Estimated by a model fitted to DFT

crystal  space group  case  theory  remark  result
zircon (ZrSiO4)  -  complex formed by a Ta-for-Si substitution and a Si vacancy defect (TaSi–VSi)  estimated HSE06  -  binding energy for neutral defects (positive if bound) 4.2 eV
AlN  -  complex formed by a Ga-for-N substitution and the Al self-interstitial (Ga_{N}–Al_{i})  ML-predicted HSE06  shallow levels aren't counted  (+5/+4) charge transition level below the CBM 5.16 eV
theta-Al2O3  C2/m  Ca on Al's site next to interstitial Co  estimated HSE06  -  binding energy for Fermi level at the conduction band minimum (positive if bound) 0.11 eV
WC-type TaN  -  vacancy-assisted diffusion of substitutional Sn on Ta sites  ML-estimated r2SCAN  -  migration barrier 3.62 eV